Estimated by a model fitted to DFT

We ran ML-estimated HSE06 on Ge substituting for Si paired with a single Be interstitial at nearest-neighbour distance in silicon (remark: shallow levels aren't counted) and found that its depth of the +2/0 level below the CBM is 0.65 eV. When Mo on Zn's site next to Mo on Zn's site in sphalerite ZnTe is calculated with surrogate HSE06 (remark: shallow levels aren't counted), the transition level below conduction band (+2/+1) is 1.9 eV. We ran ML-predicted HSE06 on substitutional Zn on the Hf site and substitutional Y on the Zr site on neighbouring sites in HfZrO4 [Pc] (an ordered alloy) (remark: shallow levels aren't counted) and found that its ε(+1/0) measured down from the conduction band edge is 4.96 eV. We ran estimated HSE06 on one Na atom in an interstitial position with F substituting for Si as its nearest neighbour in 4H-SiC (remark: shallow levels aren't counted) and found that its +2/+1 thermodynamic level below the CBM is 1.87 eV. When lithium in place of one aluminum atom paired with substitutional phosphorus on the oxygen sublattice in α-Al2O3 is calculated with estimated HSE06 (remark: shallow levels aren't counted), the +1/0 transition level relative to the CBM (downward) is 5.1 eV. We ran estimated HSE06 on Na on Ga's site next to interstitial Cr in wurtzite GaN (remark: shallow levels aren't counted) and found that its transition level below conduction band (+1/0) is 1.86 eV. We ran ML-estimated HSE06 on Y on Si's site next to a vacancy of N in beta-Si3N4 (remark: shallow levels aren't counted) and found that its transition level below conduction band (-1/-2) is 1.88 eV. When an extra Cu atom between lattice sites paired with one Ag atom in place of a host Si atom at nearest-neighbour distance in alpha-quartz SiO2 is calculated with ML-estimated HSE06 (remark: shallow levels aren't counted), the depth of the -1/-2 level below the CBM is 3.48 eV.